ML-HSE06 gives monoclinic C₆H₁₆P₄O₆ (No. 14) a predicted energy band gap of 7.40 eV.